- tetragonal SrHBr(001) with a bcc Cr(110) overlayer: ML-r2SCAN+rVV10 (remark: this method failed a lab check) work of interfacial separation 0.60 J/m^2
- benitoite-type BaTiSi₃O₉(112̄0) with a B1 MgO(100) overlayer: ML-r2SCAN+rVV10 (remark: this method failed a lab check) work of interfacial separation 0.92 J/m^2
- rhombohedral MgAl₂Se₄(0001) with a cubic CoGa(110) overlayer: ML-r2SCAN+rVV10 (remark: this method failed a lab check) work of interfacial separation 0.36 J/m^2
- body-centered cubic Mo(110) with a tetragonal Mn₂Au(103) overlayer: ML-r2SCAN+rVV10 (remark: this method failed a lab check) work of interfacial separation 3.98 J/m^2
- hexagonal TaB₂(0001) with a rhombohedral InSe(0001) overlayer, lattice match 2: ML-r2SCAN+rVV10 (remark: this method failed a lab check) work of interfacial separation 2.03 J/m^2
- orthorhombic SiSe₂(110) with a cubic LaN(100) overlayer: ML-r2SCAN+rVV10 (remark: this method failed a lab check) work of interfacial separation 0.36 J/m^2
- P-3m1 PtSe2(0001) on Cm InGa3N4(010) [wurtzite (11-20)]: ML-r2SCAN+rVV10 (remark: this method failed a lab check) work of interfacial separation 0.52 J/m^2
- tetragonal CaMoO₄(001) with a rhombohedral B(011̄2) overlayer: ML-r2SCAN+rVV10 (remark: this method failed a lab check) work of interfacial separation 2.25 J/m^2
- Fm-3m ScSb(100) on P-4m2 AlGaAs2(100) [zincblende (110)]: ML-r2SCAN+rVV10 (remark: this method failed a lab check) work of interfacial separation 0.65 J/m^2
- orthorhombic FeSe₂(101) with a cubic TaN(100) overlayer: ML-r2SCAN+rVV10 (remark: this method failed a lab check) work of interfacial separation 1.72 J/m^2
- P42/mnm IrO2(100) on I4/mcm Mo5Si3(101): ML-r2SCAN+rVV10 (remark: this method failed a lab check) work of interfacial separation 4.33 J/m^2
- cubic La₂O₃(110) with a hexagonal LiPd(101̄1) overlayer: ML-r2SCAN+rVV10 (remark: this method failed a lab check) work of interfacial separation 1.28 J/m^2
- tetragonal BaO₂(001) with a rhombohedral HgIn(101̄4) overlayer: ML-r2SCAN+rVV10 (remark: this method failed a lab check) work of interfacial separation 0.80 J/m^2
- rhombohedral KLaO₂(101̄4) with a trigonal Ag₂BaS₂(101̄1) overlayer, lattice match 2: ML-r2SCAN+rVV10 (remark: this method failed a lab check) work of interfacial separation 0.70 J/m^2
- rhombohedral RbLaO₂(101̄4) with an α-Ta(111) overlayer: ML-r2SCAN+rVV10 (remark: this method failed a lab check) work of interfacial separation 1.67 J/m^2
- monoclinic Ba₂Bi₂O₅(100) with an orthorhombic NdRhO₃(001) overlayer: ML-r2SCAN+rVV10 (remark: this method failed a lab check) work of interfacial separation 1.34 J/m^2
- tetragonal Sr₂Nb₅O₉(001) with a WC-type ZrTe(101̄1) overlayer: ML-r2SCAN+rVV10 (remark: this method failed a lab check) work of interfacial separation 1.96 J/m^2
- Fm-3m ThN(110) on P42/nmc ZrO2(100): ML-r2SCAN+rVV10 (remark: this method failed a lab check) work of interfacial separation 2.20 J/m^2
- orthorhombic K₂PtS₂(011) with a tetragonal TiAl(001) overlayer, lattice match 2: ML-r2SCAN+rVV10 (remark: this method failed a lab check) work of interfacial separation 1.62 J/m^2
- cubic AlSb(110) with a cubic Ni₃Ge(111) overlayer, lattice match 2: ML-r2SCAN+rVV10 (remark: this method failed a lab check) work of interfacial separation 1.96 J/m^2
- hexagonal CaAgAs(101̄0) with a cubic ZnSe(110) overlayer, lattice match 2: ML-r2SCAN+rVV10 (remark: this method failed a lab check) work of interfacial separation 0.94 J/m^2
- SiC(110) [F4̄3m] with a tetragonal Ni₂B(101) overlayer, lattice match 2: ML-r2SCAN+rVV10 (remark: this method failed a lab check) work of interfacial separation 3.59 J/m^2
- NaCl-type NaH(100) with a CrSi2-type TaGe₂(101̄0) overlayer: ML-r2SCAN+rVV10 (remark: this method failed a lab check) work of interfacial separation 1.03 J/m^2
- cubic ZnTe(110) with a cubic ZnGa₂O₄(110) overlayer, lattice match 2: ML-r2SCAN+rVV10 (remark: this method failed a lab check) work of interfacial separation 0.77 J/m^2
- orthorhombic RuP₂(101) with a tetragonal PtS(001) overlayer: ML-r2SCAN+rVV10 (remark: this method failed a lab check) work of interfacial separation 2.00 J/m^2
- cubic Ca₃SnO(110) with an orthorhombic RuSb₂(110) overlayer: ML-r2SCAN+rVV10 (remark: this method failed a lab check) work of interfacial separation 1.20 J/m^2
- monoclinic GdNbO₄(110) with a cubic Xe(100) overlayer: ML-r2SCAN+rVV10 (remark: this method failed a lab check) work of interfacial separation 0.22 J/m^2
- orthorhombic Rb₂S₅(001) with an antifluorite K₂Te(110) overlayer: ML-r2SCAN+rVV10 (remark: this method failed a lab check) work of interfacial separation 0.34 J/m^2
- hexagonal PbI₂(0001) [4H polytype] with a rhombohedral Al₄C₃(0001) overlayer: ML-r2SCAN+rVV10 (remark: this method failed a lab check) work of interfacial separation 0.26 J/m^2
- R-3m KDyS2(0001) on I-42d SiO2(110): ML-r2SCAN+rVV10 (remark: this method failed a lab check) work of interfacial separation 0.57 J/m^2
- Fd-3m LiGa(110) on R32 Ni3Se2(10-11): ML-r2SCAN+rVV10 (remark: this method failed a lab check) work of interfacial separation 1.39 J/m^2
- cubic SrTiO₃(110) with an orthorhombic Ca₂Si(011) overlayer: ML-r2SCAN+rVV10 (remark: this method failed a lab check) work of interfacial separation 1.49 J/m^2